Estimated by a model fitted to DFT

| Crystal | Method | Remark | Work of separation [J/m²] |
|---|---|---|---|
| fcc Au(110)/hexagonal InGaO3(10-12) | ML-predicted r²SCAN+rVV10 | this method failed a lab check: work of separation | 1.15 |
| monoclinic TaSe3(10-1)/cubic CuBr(111)A | ML-predicted r²SCAN+rVV10 | this method failed a lab check: work of separation | 0.35 |
| hexagonal NbN(10-10)/rock-salt InTe(111) | ML-predicted r²SCAN+rVV10 | - | 0.83 |
| P4/mmm Sr2Nb5O9(001) on P63/mmc Ta2AlC(0001) | ML-predicted r²SCAN+rVV10 | - | 2.15 |
| AuCu3-type TmIn3(100)/post-perovskite CaPtO3(001) | ML-predicted r²SCAN+rVV10 | this method failed a lab check: work of separation | 3.09 |
| B2 TiTc(100)/cubic CoSi(100) | ML-predicted r²SCAN+rVV10 | - | 4.86 |
| hexagonal Ru(10-10)/tetragonal CuGaSe2(101) | ML-predicted r²SCAN+rVV10 | this method failed a lab check: work of separation | 2.52 |
| monoclinic Ni3Sn4(20-1)/tetragonal ZrH2(101) | ML-predicted r²SCAN+rVV10 | - | 1.93 |
| Pnma PtGe(011) on P-3m1 Pr2O2S(0001) | ML-predicted r²SCAN+rVV10 | this method failed a lab check: work of separation | 1 |
| Pm-3m Pd3Sn(100) on Pnma GdScO3(001) | ML-predicted r²SCAN+rVV10 | this method failed a lab check: work of separation | 1.85 |
| Pa-3 PdAs2(100) on I41/amd TiO2(112) | ML-predicted r²SCAN+rVV10 | this method failed a lab check: work of separation | 0.51 |
| α-V2C(110)/cubic C(100) | ML-predicted r²SCAN+rVV10 | this method failed a lab check: work of separation | 5.13 |
| I4/mmm Gd2BiO2(001) on I4/mmm MoSi2(001) | ML-predicted r²SCAN+rVV10 | - | 2.57 |
| monoclinic Pt5Se4(001)/cubic CsPbF3(100) | ML-predicted r²SCAN+rVV10 | this method failed a lab check: work of separation | 0.43 |
| I-42d CuInS2(110) on P213 ZrOS(110) | ML-predicted r²SCAN+rVV10 | - | 1.17 |
| cubic MgAl2O4(100)/cubic NaCl(110) | ML-predicted r²SCAN+rVV10 | - | 0.88 |
| α-Ga(001)/cubic YB12(100) | ML-predicted r²SCAN+rVV10 | - | 2.05 |
| hexagonal Pt2Ge(11-21)/hexagonal K3As(10-10) | ML-predicted r²SCAN+rVV10 | this method failed a lab check: work of separation | 1.1 |
| A-type Nd2O3(01-11)/triclinic CaGe2O5(100) | ML-predicted r²SCAN+rVV10 | - | 1.4 |
| P-62m TaN(10-11) on Pm-3m YbHg(110) | ML-predicted r²SCAN+rVV10 | - | 2.4 |
| cubic HfO2(111)/rhombohedral RbLuSe2(11-20) | ML-predicted r²SCAN+rVV10 | - | 0.87 |
| orthorhombic Mo2C(010)/cubic NiMnSb(110) | ML-predicted r²SCAN+rVV10 | - | 3.24 |
| cubic ScPt(111)/orthorhombic KO(111) | ML-predicted r²SCAN+rVV10 | this method failed a lab check: work of separation | 1.47 |
| cubic Fe4N(110)/antifluorite Mg2Si(111) | ML-predicted r²SCAN+rVV10 | this method failed a lab check: work of separation | 2.17 |
| C2/m CuAl(001) on P-6m2 NbN(10-10) | ML-predicted r²SCAN+rVV10 | - | 2.88 |
| L10 NbIr(110)/C49 ZrSi2(021) | ML-predicted r²SCAN+rVV10 | - | 4.23 |
| fcc Co(111)/orthorhombic PdP2O6(010) | ML-predicted r²SCAN+rVV10 | this method failed a lab check: work of separation | 0.82 |
| cubic SrHg(111)/cubic LaSb(100) | ML-predicted r²SCAN+rVV10 | - | 1.09 |
| tetragonal PdS(101)/orthorhombic Ca3SiO(100) | ML-predicted r²SCAN+rVV10 | - | 2.52 |
| cubic ScPt3(100)/monoclinic Co2Al9(001) | ML-predicted r²SCAN+rVV10 | - | 4.87 |
| trigonal Ti2O(01-11)/trigonal CaMg2N2(10-11) | ML-predicted r²SCAN+rVV10 | this method failed a lab check: work of separation | 1.3 |
| α-Ti3SiC2(0001)/fcc Rh(111) | ML-predicted r²SCAN+rVV10 | - | 5.98 |